Surrogate-model predictions for known or invented materials (not first-principles results):

La5Ge4Br (Immm) | ML-r²SCAN | stiffness matrix element C11: 110 GPa
cubic Sr3Ga2Mo2O12 (P-43m) | ML-r²SCAN+U | stiffness matrix element C11: 274 GPa
tetragonal ScCrCoP2 (I-4m2) | ML-r²SCAN | stiffness matrix element C11: 290 GPa
trigonal Y3RuMn2 (P-3m1) | ML-r²SCAN | stiffness matrix element C11: 116 GPa